Surrogate-model predictions for materials that may not exist:

Calculations on the Al–Lu exchange defect in LuAlO3 (LuAP) [P6_3cm] (charge: 0) with ML-DFT (r2SCAN) yield a close anti-site pair energy of 2.64 eV.